At the ML model of a dielectric-dependent hybrid with spin–orbit coupling level, the interface of NaTaxSb1−xO3 (x = 0.25) with CaSnxTi1−xO3 (x = 0.25) on a (001) LSAT substrate (remark: this method failed a lab check) shows a hole barrier from NaTa0.25Sb0.75O3 into CaSn0.25Ti0.75O3 of -0.6 eV.

According to ML-r2SCAN+rVV10, amorphous Ta80Cu16Si4 oxide (remark: a learned potential made the glass) has a Young's modulus of 90 GPa.

At the ML-r2SCAN meta-GGA level, Ba2N2Se (space group P2_12_12) shows an effective hole mass of 4 m0.

According to ML-r2SCAN meta-GGA, CuNiAs (space group P4/nmm) has a room-temperature resistivity of 20 μΩ cm.

At the ML-HSE06 hybrid DFT level, B8H14Br2Se2O2 (space group P2_1/c) shows an estimated VBM–CBM gap of 5.5 eV.

At the ML-r2SCAN meta-GGA level, the point defect v_Ag⁰ in HgAg2GeSSe3 (space group Cm) (Ag-rich limit) shows a formation energy E_f of 0.4 eV.

According to ML-r2SCAN meta-GGA, a stack with a mixed oxide of barium (75%) and lithium (25%) between amorphous SiO2 and amorphous HfO2 (remark: a learned potential made the glass; this method failed a lab check; the HfO2 is largely crystalline) has a threshold voltage shift of -1.30 V.

According to ML-r2SCAN+rVV10, Ag3Cu5CoSc6 (space group P2_12_12) has a shear modulus of 36 GPa.

According to ML-r2SCAN meta-GGA, K2Ba5Nb8O26 (space group C2/m) has an incompressibility of 76 GPa.

At the ML-r2SCAN+rVV10 level, Co2MoTiGe2 (space group I-42d) shows a ΔE_f of -0.4 eV atom⁻¹.

At the ML-r2SCAN meta-GGA level, WZr16Pb15O48 (space group P1) shows a shear modulus of 53 GPa.

According to ML-r2SCAN meta-GGA, ordered Ge0.125Si0.875 (space group I2_13) has an electronic dielectric permittivity ε_el (r2SCAN meta-GGA) of 12.

At the ML-r2SCAN meta-GGA level, Rh9YCaSr (space group C2/m) shows a shear modulus of 60 GPa.

At the ML-r2SCAN+rVV10 level, the MgF2 (100)/TiAlN2 (001) [rock salt (100)] interface (remark: this method failed a lab check) shows an ideal work of separation (W_sep) of 1.2 J m-2.

At the ML-r2SCAN with HSE06's shift level, amorphous Sn13Ge65Te6S16 (at.%) (remark: a learned potential made the glass; this method failed a lab check) shows an estimated optical band gap E_g from the Tauc plot of 0.4 eV.

At the ML-r2SCAN meta-GGA level, amorphous Si0.65Al0.25Ca0.1O0.578N0.798 (remark: a learned potential made the glass) shows a static relative permittivity ε_r of 9.

At the ML-r2SCAN meta-GGA level, SrSe2O12P2 (space group P2_1/c) shows an effective mass of electrons of 1.0 m0.

At the ML-r2SCAN meta-GGA level, the point defect v_B⁰ in MgB2O4 (space group Pbcn) (B-rich limit) shows a formation energy E_f of 9.7 eV.

At the ML-RPBE level, the (01-18) surface of UHfZr2C4 (space group R3m) shows an E_ads(C) from RPBE of 1.9 eV.

According to ML-r2SCAN meta-GGA, GaIn2ScTe2S2 (space group Cc) has an effective hole mass of 0.5 m0.

At the ML-r2SCAN+rVV10 level, amorphous (ZrO2)0.678(Y2O3)0.096(SiO2)0.192(La2O3)0.034 (remark: a learned potential made the glass) shows a mass per unit volume of 5.0 g/cm^3.

According to ML-r2SCAN+U and HSE06, Co2FeV2O8 (space group C2/c) has a static dielectric constant κ of 13.

According to ML-r2SCAN meta-GGA, the (111) surface of ZrCu2Zn (space group Fm-3m) has a vacuum work function of 4.5 eV.

According to ML-r2SCAN meta-GGA, CoRbF3 (space group P6_3/mmc) (at a temperature of 300 K) has a phonon thermal conductivity of the isotopically pure crystal of 2.5 W/mK.